Estimated by a model fitted to DFT

Compound & Space group & System & Functional & Remark & Result \\
\hline
polar orthorhombic HfO2 & Pca21 & Lu on Hf's site next to Ta on Hf's site & estimated HSE06 & shallow levels aren't counted & 0/-1 level, VBM-referenced 4.82 eV \\
diamond cubic Si & Fd-3m & Bi on Si's site next to interstitial vanadium (V, which isn't a vacancy) & surrogate HSE06 & shallow levels aren't counted & (2+/+) charge transition level above the VBM 0.57 eV \\